Output of a DFT surrogate for materials that may not exist.

[ML-DFT (r2SCAN)] RhPt2LaSi (space group P-43m, no. 215), (100)-oriented surface: vacuum work function = 3.80 eV
[ML-r²SCAN+rVV10] Hf2MnAs12S9 (space group Pnnm): incompressibility = 25.3 GPa
[ML-r²SCAN+rVV10] In2Zn3Te6 (space group R3, no. 146): incompressibility = 35.3 GPa
[ML-GW (G0W0 from r²SCAN)] AgLaO2 (space group Pnma): estimated band gap = 3.44 eV
[ML-hybrid DFT (HSE06)] Th2Ce4Ge3N12 (space group P63/mmc, no. 194), Al_Ge (remark: further charges may be stable): transition level ε(0/+) measured from the VBM = 0.29 eV
[ML-DFT (r2SCAN)] In3CoLu8 (space group P63mc, no. 186): estimated band gap = 0.00 eV
[ML-r²SCAN+rVV10 with HSE06 band edges] monolayer GaTe on Ca2N (remark: this method failed a lab check): Schottky barrier Φ_n = 0.48 eV
[ML-hybrid DFT (HSE06)] glassy As-S-Ga-Ta (33 at.% S, 20 at.% Ga and 8 at.% Ta, balance As) (remark: a learned potential made the glass): estimated energy gap excluding band tails = 2.06 eV
[ML-r²SCAN+rVV10] tetragonal Mn2Au(110)/cubic Ir(111) (remark: this method failed a lab check): work of separation W_sep = 4.50 J m-2
[ML-r²SCAN+U] CaLa2O4 (space group R-3m), (01-15) surface: ionization potential (IP) = 4.86 eV
[ML-r²SCAN+rVV10] Mn6CrSi2Pt3Se5 (space group C2/m, no. 12): estimated band gap = 0.00 eV
[an ML model of a learned potential] amorphous Si41In40Ta19 oxide: density = 4.41 g/cm3